Machine-learning estimates, not calculations

Formula, Functional, Interfacial work of separation [J/m²]
cubic CdTe(100)/cubic ScPtSb(100) interface, ML-predicted r2SCAN+rVV10, 1.41